Machine-learning estimates, not calculations

At the ML-predicted r2SCAN+rVV10 level, a F$\bar{4}$3m TmNiSb(110)/R$\bar{3}$m B$_{6}$P(10$\bar{1}$1) stack shows an interfacial work of separation of 2.81 J m⁻².
At the ML-predicted r2SCAN+rVV10 level, a Pm$\bar{3}$m TmTl(100)/C2/m Nb$_{6}$C$_{5}$(110) stack shows an interfacial work of separation of 3.43 J m⁻².